Properties predicted by machine learning for known or invented materials.

Crystal  Space group  Theory  Result
trigonal Ra2SrSb12S21  P-3m1, trigonal  ML-r²SCAN and r²SCAN+rVV10  optical dielectric constant 10
triclinic BaLa3Al4Ag3Te13  P-1, triclinic  ML-r²SCAN and r²SCAN+rVV10  optical dielectric constant 8
monoclinic Ba3Al2O6  C2/c, monoclinic  ML-r²SCAN+U and HSE06  optical dielectric constant 3.1
rhombohedral Be3N2  R-3c, rhombohedral  ML-HSE06  optical dielectric constant 4.4
triclinic C14H11GdN2O11  P-1, triclinic  ML-r²SCAN and r²SCAN+rVV10  optical dielectric constant 3.0
BaZn(CO3)F2  P63/m  ML-HSE06  optical dielectric constant 2.7
monoclinic La4CrOS6  Cm, monoclinic  ML-HSE06, on the structure from r²SCAN  optical dielectric constant 6.3
trigonal CsCu3O2  P-3m1, trigonal  ML-HSE06  optical dielectric constant 3.8
rhombohedral BiMgF6  R-3, rhombohedral  ML-r2SCAN  high-frequency dielectric constant ε_∞ (r2SCAN) 2.6
InGaBr4  P2/c  ML-r2SCAN  high-frequency dielectric constant ε_∞ (r2SCAN) 3.7
LiErMo2O8  P2/c  ML-HSE06  optical dielectric constant 4.0
CsGeF6  P-1  ML-r²SCAN and HSE06  optical dielectric constant 2.0